Machine-learning estimates, not calculations

* TiRe(100) [Pm-3m] on a Ba3TiS5(001) [I4/mcm] substrate: ML-predicted r²SCAN+rVV10 (remark: this method failed a lab check: work of separation) interface separation energy 1.55 J/m2